Properties predicted by machine learning for real and hypothetical materials

Formula; Space group; Case; Method; Surface energy per unit area [J m⁻²]
Mg2PdAu; Fm-3m; (100)-oriented surface; ML-DFT (r2SCAN); 1.3
ZnGaAlSnAs4; I-4; (102)-oriented surface; ML-DFT (r2SCAN); 0.8
Ir16Cd7InSn8Se32; I-42m; (211)-oriented surface; ML-DFT (r2SCAN); 0.8
Ru2ZnGa; P63/mmc; (11-20)-oriented surface; ML-r2SCAN+rVV10; 2.0
As2O2Cl6; P21/c; (010)-oriented surface; ML-DFT (r2SCAN); 0.0
Ti4O3N2; Pmmn; (011)-oriented surface; ML-DFT (r2SCAN); 1.4
NaBeP; P63mc; (10-12)-oriented surface; ML-r2SCAN+rVV10; 0.9
Ca2NiO4; Pnma; (210)-oriented surface; ML-DFT (r2SCAN); 0.8
Zr2GaSi3; Amm2; (001)-oriented surface; ML-DFT (r2SCAN); 1.6
Li4P2Se6; C2/m; (001)-oriented surface; ML-r2SCAN+rVV10; 0.3
C8H12O8Si; P-421c; (101)-oriented surface; ML-DFT (r2SCAN); 0.2
InBiTe4Pb; C2/c; (001)-oriented surface; ML-r2SCAN+rVV10; 0.3
Hf4CPd; R-3m; (01-12)-oriented surface; ML-DFT (r2SCAN); 1.9
Mg3NiSb; Pbam; (010) surface; ML-r2SCAN+rVV10; 0.8
Mn2Ru4N; P-3m1; (10-10)-oriented surface; ML-DFT (r2SCAN); 2.5
MoNi2Cu; C2/m; (310)-oriented surface; ML-DFT (r2SCAN); 2.3